Estimates from a network trained on simulations for real and hypothetical materials.

ML-r²SCAN run on Pd7ZnSb2 (space group R-3m) finished: CIELAB lightness L* = 80
ML-r²SCAN run on Sc3Ni2 (space group I4/mmm) finished: unsigned degree of spin polarisation at E_F = 6 %
ML-r²SCAN run on V2Zn35Ga3Ag15 (space group P3m1) finished: θ_Debye = 260 K
ML-r²SCAN run on Y2ZrS5 (space group Pnma), at 300 K finished: LTC along the c-axis = 3.4 W m⁻¹ K⁻¹